Estimated by a model fitted to DFT

Formula; Theory; Remark; W_sep [J/m^2]
RhSi (100) on Nb (100); ML-estimated r2SCAN+rVV10; -; 4.16
CrSb (10-10) on SrS (100); ML-estimated r2SCAN+rVV10; this method failed a lab check: work of separation; 0.32